# Values estimated by a neural network

When CsPN$_{2}$ (P1, No. 1) is calculated with ML-HSE06, the estimated E$_{gap}$ is 4.51 eV.
When the neutral mercury vacancy (V$_{\mathrm{Hg}}$) in Rb$_{2}$HgGe (Cmcm, No. 63) (Hg-rich chemical potentials) is calculated with ML-r2SCAN, the defect formation energy is 1.12 eV.
When Y$_{2}$NiCu$_{3}$Al$_{4}$ (P$\bar{4}$m2, No. 115) is calculated with ML-r2SCAN, the estimated E$_{gap}$ is 0.00 eV.
When the Si$_{1-x}$Sn$_{x}$ (x = 0.09375)/Si$_{0.59375}$Ge$_{0.34375}$Sn$_{0.0625}$ heterojunction on a (110) Si$_{0.5}$Ge$_{0.5}$ substrate is calculated with ML-HSE06+SOC (remark: this method failed a lab check), the conduction band step from Si$_{0.90625}$Sn$_{0.09375}$ to Si$_{0.59375}$Ge$_{0.34375}$Sn$_{0.0625}$ is 0.13 eV.